# Estimates from a network trained on simulations (not first-principles results)

| compound | symmetry | functional | predicted band gap [eV] |
|---|---|---|---|
| Cu3CaRu2O6 | P-31c, #163 | ML-r2SCAN | 0.00 |
| Mn20Co59 | I-4, #82 | ML-r2SCAN | 0.00 |
| Sr7Zr16SnSe32 | C2/c, #15 | ML-r2SCAN+rVV10 | 0.00 |
| CuRuO3 | P-1, #2 | ML-r2SCAN | 0.07 |